# Predictions of a model fitted to DFT for possibly hypothetical materials

formula	space group	theory	electron effective mass [m_e]
Ag₂CuBrCl₂	#36	ML-r2SCAN+rVV10	0.34